# Values estimated by a neural network (not calculations)

With ML-DFT-r2SCAN, we obtain for RuZr/a-HfO2 (remark: a learned potential made the glass) an unrelaxed interfacial separation energy per unit area of 3.3 J/m^2. Calculations on monolayer arsenene on Nb(110) with ML-r2SCAN+rVV10 with HSE06 band edges (remark: this method failed a lab check) yield an n-type Schottky barrier of 0.9 eV. With ML-DFT-r2SCAN, we obtain for Sn in Ag at 450 K a grain boundary segregation free energy of -0.2 eV. With ML-DFT-r2SCAN, we obtain for orthorhombic Zr12InSn3 (space group Fdd2) a modulus of elasticity in shear of 46 GPa. Calculations on trigonal Sn2As2Se5 (space group P-3m1) with ML-r2SCAN+rVV10 yield a m_e* of 0.21 m_e. Calculations on a neutral Pt vacancy in NbPtCu (space group Cmcm) (Pt-rich) with ML-DFT-r2SCAN yield an E_form of 3.1 eV. With an ML model of the study of adsorption in HSE06 (starting from r2SCAN's structures), we obtain for the (011) surface of orthorhombic WO3 (space group P212121) a HSE06-calculated hydrogen adsorption energy ΔE_H of -0.5 eV. Calculations on a-Ca0.9Zr0.1O1.1/4H-SiC with ML-r2SCAN with hybrid band edges (remark: a learned potential made the glass; this method failed a lab check) yield a conduction band offset (CBO, Ca0.9Zr0.1O1.1 relative to 4H-SiC) of -0.5 eV. With ML-DFT-r2SCAN, we obtain for rhombohedral Ba10Mn3Re3Ge12 (space group R3c) a formation energy from the elements of -0.5 eV atom⁻¹. Calculations on Al2MoO5 (space group C2/m) with ML-DFT-r2SCAN yield a hole mass of 4 m_e. Calculations on amorphous Sb27Ge11Se23Nb39 with ML-r2SCAN+rVV10 (remark: a learned potential made the glass) yield an E of 68 GPa. With ML-r2SCAN+U, we obtain for rhombohedral LiLa3Mn8O18 (space group R-3) a bulk modulus K of 163 GPa. Calculations on antiperovskite Sr3BiN (110) deposited on rutile ruthenium dioxide (100) with ML-r2SCAN+rVV10 (remark: this method failed a lab check) yield a work of separation W_sep of 1.5 J/m^2. With ML-r2SCAN+rVV10, we obtain for melt-quenched amorphous Ca-Mg-Zr-O (cation ratio Ca:Mg:Zr = 43:35:22) (remark: a learned potential made the glass) a formation energy of -3.2 eV atom⁻¹. With ML-DFT-PBEsol, we obtain for trigonal VCoGeC (space group P-3m1) a modulus of elasticity in shear of 104 GPa. With ML-r2SCAN+rVV10, we obtain for rock-salt lanthanum bismuthide (100) deposited on cubic silicon (110), fit 2 (remark: this method failed a lab check) a work of separation W_sep of 1.2 J/m^2. Calculations on Cr3Ti/a-HfO2 with ML-DFT-r2SCAN (remark: a learned potential made the glass; this method failed a lab check) yield an effective workfunction Φ_eff of 3.8 eV. Calculations on monoclinic Na3LaNp2Se6 (space group C2/m) with ML-r2SCAN+rVV10 yield a m_e* of 0.5 m_e. With ML-r2SCAN+rVV10 with HSE06 band edges, we obtain for the gold (100)/MoSSe monolayer (S side down) contact (remark: this method failed a lab check) an n-type Schottky barrier of 0.5 eV. Calculations on fcc palladium (100) deposited on cubic iridium (100) with ML-r2SCAN+rVV10 (remark: this method failed a lab check) yield a work of separation W_sep of 5.1 J/m^2. With ML-DFT-r2SCAN, we obtain for tetragonal InGaSn (space group I4mm) an ω_p of 9.4 eV. With ML-r2SCAN+rVV10, we obtain for scheelite-type zirconium germanate (001) deposited on delafossite PtCoO2 (01-12) (remark: this method failed a lab check) a work of separation W_sep of 1.4 J/m^2. Calculations on Ti2Ni-type Hf2Pt with ML-r2SCAN, quasi-harmonic to first order yield an average linear CTE at room temperature (r2SCAN) of 7 ×10⁻⁶ K⁻¹. With ML-r2SCAN with HSE06 band edges, we obtain for a PtIn2/β-Ga2O3 (001) Schottky junction (remark: this method failed a lab check) an n-type Schottky barrier of 1.0 eV.